Machine-learning estimates, not calculations

Compound; Symmetry; Case; Method; Remark; Result
β-Ga2O3; -; K_i interstitial beside a vacant Ga site; ML-HSE06; shallow levels aren't counted; transition level above valence band (+1/0) 1.2 eV
zinc-blende GaP; F-43m; nearest-neighbour configuration of the C interstitial and N substituting for P; ML-HSE06; shallow levels aren't counted; ε(+1/0) referenced to the valence band edge 0.57 eV
zinc-blende GaAs; -; single Al atom replacing Ga as a nearest neighbour of one Re atom in place of a host Ga atom; ML-predicted HSE06; shallow levels aren't counted; E(+2/+1) − E_VBM 0.21 eV
c-In2O3; -; Ta_In-V_O pair; ML-estimated HSE06; shallow levels aren't counted; +4/+2 level relative to the VBM 2.09 eV